Compound & Space group & Theory & Remark & Result \\
\hline
CaY₂Ag₂Al₇ & R3̄m & ML-DFT-r2SCAN & - & shear modulus 59 GPa \\
cubic ZrB₁₂(100) on a rhombohedral Ba₂BiSbO₆(011̄2) substrate & - & ML-r2SCAN+rVV10 & this method failed a lab check & work of separation per unit area 1.86 J m⁻² \\
YAg₂InS₄ & Imma & ML-DFT-r2SCAN & without LO-TO splitting & highest-frequency Γ mode without LO–TO splitting 297 cm^-1 \\
bilayer CoC2N2Se2 & - & ML-r2SCAN+rVV10 & this method failed a lab check & separation energy per unit area 0.225 J m⁻² \\